Machine-learning estimates, not calculations

{"formula": "R-3m PdCoO2(01-12) on Fm-3m Cs2GeF6(111)", "xc": "ML-estimated r²SCAN+rVV10", "remark": "this method failed a lab check: work of separation", "work of separation [J/m²]": 0.33}
{"formula": "orthorhombic BaTiO3(010) grown on monoclinic In6S7(100)", "xc": "ML-estimated r²SCAN+rVV10", "work of separation [J/m²]": 0.69}
{"formula": "cubic Co2MnSi(110) grown on rhombohedral AgInO2(01-12)", "xc": "ML-estimated r²SCAN+rVV10", "remark": "this method failed a lab check: work of separation", "work of separation [J/m²]": 1.69}
{"formula": "hexagonal AlB2(10-12) grown on orthorhombic ScGe(111)", "xc": "ML-estimated r²SCAN+rVV10", "work of separation [J/m²]": 2.02}
{"formula": "rhombohedral PtTe(0001) grown on orthorhombic Pt3Ge2(100)", "xc": "ML-estimated r²SCAN+rVV10", "work of separation [J/m²]": 1.65}
{"formula": "Ce(001)/ζ-Fe2N-type W2C(111) interface", "xc": "ML-estimated r²SCAN+rVV10", "remark": "this method has passed no lab check, and failed one on pairs that react", "work of separation [J/m²]": 3.72}
{"formula": "Nb(110)/B-type pentoxide-type Ta2O5(110) interface", "xc": "ML-estimated r²SCAN+rVV10", "remark": "this method failed a lab check: a work of adhesion's change between two substrates", "work of separation [J/m²]": 2.03}
{"formula": "hexagonal Mg(10-10) grown on cubic TmTl(111)", "xc": "ML-estimated r²SCAN+rVV10", "work of separation [J/m²]": 1.6}
{"formula": "P6/mmm HfB2(0001) on Pnma BaCO3(001)", "xc": "ML-estimated r²SCAN+rVV10", "remark": "this method failed a lab check: work of separation", "work of separation [J/m²]": 0.94}
{"formula": "tetragonal PdHg(110) grown on monoclinic As2S3(010)", "xc": "ML-estimated r²SCAN+rVV10", "remark": "this method failed a lab check: work of separation", "work of separation [J/m²]": 0.64}
{"formula": "Pm-3n Mo3Ge(110) on Amm2 BaTiO3(010)", "xc": "ML-estimated r²SCAN+rVV10", "remark": "this method failed a lab check: work of separation", "work of separation [J/m²]": 2}
{"formula": "cubic SrZrO3(110) grown on tetragonal Th2N2Te(103)", "xc": "ML-estimated r²SCAN+rVV10", "work of separation [J/m²]": 1.59}